Sc3NiGa3 (C2/m) by ML-DFT-r2SCAN -> resistivity ρ at 300 K 68 μΩ cm
monoclinic Cs2K2RuO4 (#12) by ML-DFT-r2SCAN -> εs 9.7
trigonal Al3InGa12As16 (#147) by ML-DFT-r2SCAN -> electronic part of the relative permittivity at the r²SCAN level 11.1
a-Zr0.49Hf0.31Si0.2O1.66N0.226 by ML-r2SCAN+rVV10 (remark: a learned potential made the glass) -> elastic modulus 132 GPa
ScSe/ZnS(001) by ML-DFT-r2SCAN -> interfacial energy per unit area (γ_int) -0.81 J/m²
delafossite PtCoO2(0001)/rhombohedral Ba3Nb2O8(0001) Schottky contact by ML-r2SCAN+rVV10 with HSE06 band edges (remark: this method failed a lab check) -> electron barrier height 1.29 eV
HfC/Si(100), with interfacial Cl by ML-DFT-r2SCAN -> interfacial energy per unit area (γ_int) 1.12 J/m²
Ga(010)/corundum-structured Al2O3(01−12) by ML-r2SCAN+rVV10 (remark: this method failed a lab check) -> interface separation energy 0.86 J/m²